Neural-network predictions for known or invented materials.

| Compound | Symmetry | System | Functional | Result |
|---|---|---|---|---|
| OPaRbS2 | No. 11 | T = 300 K | ML-r²SCAN+rVV10 | phonon thermal conductivity of the isotopically pure crystal 1.49 W/mK |
| Gd2HfO5 | No. 62 | T = 300 K | ML-DFT-r2SCAN | phonon thermal conductivity of the isotopically pure crystal 6.3 W/mK |
| YZnHfN3 | R3m | temperature: 300 | ML-r²SCAN+rVV10 | average lattice thermal conductivity κL at 300 K without isotope scattering (Boltzmann transport equation, r2SCAN) 10.8 W/mK |
| Mg2S2TeZn | No. 62 | T = 300 K | ML-DFT-r2SCAN | phonon thermal conductivity of the isotopically pure crystal 6.0 W/mK |
| Mg4V6N12Te | I-43m | temperature: 300 | ML-DFT-r2SCAN | average lattice thermal conductivity κL at 300 K without isotope scattering (Boltzmann transport equation, r2SCAN) 12.6 W/mK |
| GeLi2S2Te2Zn | No. 5 | - | ML-r²SCAN+rVV10 | average lattice thermal conductivity κL at 300 K without isotope scattering (Boltzmann transport equation, r2SCAN) 5.2 W/mK |
| F3KNi | No. 221 | T = 300 K | ML-r²SCAN+U | phonon thermal conductivity of the isotopically pure crystal 4.7 W/mK |
| DyO4Pa | No. 123 | - | ML-DFT-r2SCAN | average lattice thermal conductivity κL at 300 K without isotope scattering (Boltzmann transport equation, r2SCAN) 11.2 W/mK |
| BeHgO2 | No. 7 | - | ML-r²SCAN+rVV10 | average lattice thermal conductivity κL at 300 K without isotope scattering (Boltzmann transport equation, r2SCAN) 5.1 W/mK |
| Li12Pu3NiHO17 | Cm | at 300 K | ML-DFT-r2SCAN | phonon thermal conductivity of the isotopically pure crystal 2.72 W/mK |
| HfKO5P | No. 14 | T = 300 K | ML-DFT-r2SCAN | phonon thermal conductivity of the isotopically pure crystal 1.86 W/mK |
| HfS4V2 | No. 12 | T = 300 K | ML-DFT-r2SCAN | phonon thermal conductivity of the isotopically pure crystal 8.1 W/mK |
| F7Mg3Na | No. 77 | T = 300 K | ML-DFT-r2SCAN | phonon thermal conductivity of the isotopically pure crystal 3.8 W/mK |
| Ba3Hf5O21RbTa3 | No. 36 | - | ML-DFT-r2SCAN | average lattice thermal conductivity κL at 300 K without isotope scattering (Boltzmann transport equation, r2SCAN) 2.42 W/mK |
| F5GaO | No. 15 | T = 300 K | ML-r²SCAN+U | phonon thermal conductivity of the isotopically pure crystal 2.33 W/mK |
| BeSiS3 | R-3 | temperature: 300 | ML-r²SCAN+rVV10 | average lattice thermal conductivity κL at 300 K without isotope scattering (Boltzmann transport equation, r2SCAN) 16.5 W/mK |